Crystal, Symmetry, System, Method, Remark, Result
a-(B₀.₉₅Y₀.₀₅)₂O₃, -, -, ML-r²SCAN, a learned potential made the glass, ε(0) 4.21
Ni₅Zn₂Si, "Cmmm, orthorhombic", (221) face, ML-RPBE, -, energy of hydrogen adsorption with the revised Perdew–Burke–Ernzerhof (RPBE) functional -0.65 eV
MgPt₂Cu, "I4/mmm, tetragonal", (110) face, ML-RPBE, -, energy of nitrogen adsorption with the revised Perdew–Burke–Ernzerhof (RPBE) functional 0.68 eV
Mn₅Ni₂WO₁₂, "P2/m, monoclinic", -, ML-PBEsol+U, -, static dielectric constant κ 19.6
SrMg3TiN4, I41/a, Li on Sr's site, ML-HSE, further charges may be stable, (1−/0) charge transition level above the VBM 0.32 eV
amorphous Fe59Mg29Mo12, -, -, ML-r²SCAN, a learned potential made the glass, formation energy per atom (E_form) 0.23 eV/atom
La₂TiO₅(001) with a Bi(0001) overlayer, -, -, ML-r2SCAN+rVV10 with HSE06 band edges, this method failed a lab check, Ec − EF at the interface 2.49 eV
Ti₅NbC₆, "C2/m, monoclinic", (601̄) face, ML-RPBE, -, energy of sulfur adsorption with the revised Perdew–Burke–Ernzerhof (RPBE) functional -0.81 eV
Ba5Sb2O2, Ima2, -, ML-r²SCAN, -, ion-clamped dielectric constant (r²SCAN) 6.78
NiZnSb₂, "P3̄m1, trigonal", -, ML-r²SCAN, -, formation energy from the elements -0.13 eV/atom
LiTlPtF₆, "P3̄1c, trigonal", Pt_Li defect, ML-DD-RSH-CAM, further charges may be stable, (0/1+) charge transition level above the VBM 4.09 eV
Fe2Ni4Ir9W6, Cmcm, (110) surface, ML-r²SCAN, -, surface energy γ 2.95 J/m2
Ta3Co2Sb2, I4/mmm, -, ML-r²SCAN, -, formation energy from the elements -0.12 eV/atom
Cu₂CdGeS₄(010) covered by 4H SiC(112̄0), -, -, ML-r2SCAN+rVV10 with HSE06 band edges, -, valence band lineup (SiC measured from Cu₂CdGeS₄) -0.43 eV
Ta₁₂As₇, "P6̄, hexagonal", -, ML-r²SCAN, -, formation energy from the elements -0.45 eV/atom
monolayer PbI₂ supported on CoSi₂(111), -, -, ML-r2SCAN+rVV10, -, work of separation without relaxation 0.25 J/m2